# Predictions of a model fitted to DFT for real and hypothetical materials (not simulated directly)

compound; symmetry; case; functional; result
double perovskite WCa3O6; -; neutral point defect v_O, O-rich; ML-DFT (r2SCAN); formation enthalpy 6.29 eV
Li(110)/BaSO4(100); -; -; ML-r2SCAN+rVV10 with HSE06 band edges; electron barrier height 1.76 eV
Be2BiCsCl8(10-14); R-3; -; ML-r2SCAN+rVV10; γ_surf 0.20 J m⁻²
FeNbO4; C2/m; -; ML-hybrid DFT (HSE06); optical dielectric constant 4.69
ZnInAl4As5Te; Pmc21; -; ML-r2SCANh; optical dielectric constant 8.3
Zr4SiC2; Cmcm; (150) surface; ML-DFT (r2SCAN); γ_surf 2.01 J m⁻²
Li3AlN2; Ibam; (110) surface, from the bulk band edges; ML-hybrid DFT (HSE06); ionization potential (IP) 3.76 eV
LiGaWMo2O8; Cmc21; -; ML-hybrid DFT (HSE06); predicted bandgap 2.54 eV